monolayer WSi2N4 on TiN(110) by ML-r2SCAN+rVV10 with HSE06 band edges (remark: this method failed a lab check) => electron barrier 0.11 eV
monolayer InSe on Ti(0001) by ML-r2SCAN+rVV10 with HSE06 band edges (remark: this method failed a lab check) => electron barrier 0.99 eV
monolayer WSSe (S side down) in contact with RhTe2 by ML-r2SCAN+rVV10 with HSE06 band edges (remark: this method failed a lab check) => electron barrier 0.88 eV
monolayer GaTe in contact with TaN (100) by ML-r2SCAN+rVV10 with HSE06 band edges (remark: this method failed a lab check) => electron barrier 0.47 eV
monolayer HfS2 in contact with Sc (0001) by ML-r2SCAN+rVV10 with HSE06 band edges (remark: this method failed a lab check) => electron barrier 0.34 eV
monolayer PbI2 in contact with Cu (111) by ML-r2SCAN+rVV10 with HSE06 band edges (remark: this method failed a lab check) => electron barrier -0.14 eV
monolayer ZrSe2 in contact with TiN (100) by ML-r2SCAN+rVV10 with HSE06 band edges (remark: this method failed a lab check) => electron barrier 0.18 eV
monolayer TiS3 in contact with As (01-12) by ML-r2SCAN+rVV10 with HSE06 band edges (remark: this method failed a lab check) => electron barrier 0.28 eV